Surrogate-model predictions for real and hypothetical materials (not simulated directly)

formula, space group, case, method, result
Ca8Ge2HgO22Sc6, R3m, -, ML-r²SCAN, maximum squared thickness-shear coupling factor 1.4 %
Mg2Sc3Nb9Si2O24, P63mc, -, ML-r2SCAN shifted to the HSE06 gap, ordinary refractive index at 589 nm 2.83
Sr4Cu3Nb2O4Cr4, P4mm, -, ML-r²SCAN, elastic stiffness constant C12 59 GPa
"GaAs/Zn0.875Cd0.125S0.75Te0.25 heterojunction, strained to InP (001)", -, -, ML-HSE06+SOC, estimated band gap Eg of the first layer 0.72 eV
Zn2Mn2OTe3, P-4m2, -, ML-r2SCAN and PBEsol+U, max. energy harvesting FoM 0.34 GPa
CuCa2Sn3(PO4)6, P1, -, ML-HSE, estimated direct gap Eg^dir 4.11 eV
Ni3O8V2, P-1, (11-2) surface plane, ML-r²SCAN, occupied surface-state energy referenced to the valence band top 0.205 eV
AuInS2, Cc, -, ML-r²SCAN, estimated volume deformation potential of the minimum direct band gap 1.42 eV